These calculated values have been blurred a little, so none is exact.

The approximate r2SCAN+rVV10 with HSE06 band edges functional places the n-type Schottky barrier height for P6222 NbSi2(0001) on Fm-3m Cs2TeCl6(111) (remark: this method failed a lab check: a barrier's change between two metals on one substrate) at 1.27 eV.
For Cu3Au(111) on Mg-terminated KMgF3(001), approximate r2SCAN+rVV10 with HSE06 band edges gives the n-type Schottky barrier height as 4.73 eV.
With exchange and correlation described by approximate r2SCAN+rVV10 with HSE06 band edges, the n-type Schottky barrier height for a NbAs2(001)/Ag3PO4(110) stack (remark: this method failed a lab check: a barrier's change between two metals on one substrate) is 0.37 eV.
[approximate r2SCAN+rVV10 with HSE06 band edges] The n-type Schottky barrier height for a Pd7Se4(010)/AlP(100) stack (remark: this method failed a lab check: a barrier's change between two metals on one substrate) is about 1.13 eV.
The table lists the approximate r2SCAN+rVV10 with HSE06 band edges n-type Schottky barrier height for a ScSb(100)/NdSe2(100) stack (remark: this method failed a lab check: a barrier's change between two metals on one substrate; 4f levels left out) as about 0.32 eV.
For the n-type Schottky barrier height of a TiSi2(001) (Fddd)/cubic HfO2(111) stack (remark: this method failed a lab check: a barrier's change between two metals on one substrate), approximate r2SCAN+rVV10 with HSE06 band edges yields about 1.62 eV.
As for a Ni(100)/CaO(100) stack (remark: this method failed a lab check: a barrier's change between two metals on one substrate), the n-type Schottky barrier height with approximate r2SCAN+rVV10 with HSE06 band edges comes out at 2.17 eV.
The short answer is that the approximate r2SCAN+rVV10 with HSE06 band edges n-type Schottky barrier height for a Ti3AlC(100)/BaWO4(001) stack (remark: this method failed a lab check: a barrier's change between two metals on one substrate) is 1.3 eV.
Checked the approximate r2SCAN+rVV10 with HSE06 band edges n-type Schottky barrier height for a WP2(111)/Te2SO7(110) stack (remark: this method failed a lab check: a barrier's change between two metals on one substrate) and got about 2.12 eV.
The entry for Ag(111) on ZnO(10−10) (wurtzite structure) records the approximate r2SCAN+rVV10 with HSE06 band edges n-type Schottky barrier height as about 0.5 eV.
Next is a Pt(100)/FeAs2(101) stack (remark: this method failed a lab check: a barrier's change between two metals on one substrate), where approximate r2SCAN+rVV10 with HSE06 band edges puts the n-type Schottky barrier height at about 1.3 eV.
Note on a film of BeCo on β-Ga2O3(100) (remark: this method failed its lab check): n-type Schottky barrier height with approximate r2SCAN with HSE06 band edges is about 0.13 eV.
Here the n-type Schottky barrier height for Ni2Si on Si(110), with segregated Pt (remark: this method failed its lab check) is given by approximate r2SCAN with HSE06 band edges as about 0.96 eV.
If approximate r2SCAN with hybrid band edges is used for a-Nb0.8Sr0.2O1.6N0.4 on GaN (remark: a learned potential made the glass; this method failed a lab check: barrier for electrons), the resulting CBM of Nb0.8Sr0.2O1.6N0.4 relative to GaN is 0.93 eV.
